At the ML-r²SCAN with HSE06 band edges level, Cl on O's site in Y3O4F (Cmcm) (in the growth that favours it most) (remark: further charges may be stable) shows a defect formation energy with E$_F$ halfway between the VBM and CBM of -0.40 eV.
At the ML-r2SCAN meta-GGA level, the AuAg$_2$Cu(110) surface (No. 99) shows a vacuum work function of 4.51 eV.
At the ML-RPBE level, the Zr$_3$Ba$_2$O$_8$(0001) surface (No. 166) shows an energy of oxygen adsorption with the revised Perdew–Burke–Ernzerhof (RPBE) functional of 2.96 eV.
At the ML-r²SCAN+rVV10 with HSE06 band edges level, R-3m LiRhO2(0001) on P41212 SiO2(101) shows a VBO (film − the substrate) of 3.46 eV.
At the ML-r²SCAN+rVV10 with HSE06 band edges level, monolayer α-In2Se3 (tetrahedral In down) on PtTe (remark: this method failed a lab check) shows an electron injection barrier of 0.75 eV.
According to ML-r2SCAN meta-GGA, ZrRu on an InGaP$_2$(001) substrate has an interfacial energy γ of 0.20 J m-2.
According to ML-r²SCAN+rVV10, Pbcn FeAl3Si2(001) on I-43m Li3NbO4(110) (remark: this method failed a lab check) has a separation work of 1.31 J m-2.
At the ML-r2SCAN meta-GGA level, the SnAg$_{17}$Ga$_{13}$Zn$_6$(102) surface (No. 47) shows a vacuum work function of 4.36 eV.